{"formula": "Ag2Co7NbPd3", "sg": "Immm", "xc": "ML-DFT (r2SCAN)", "daylight transmission at 10 nm thickness [%]": 18.4}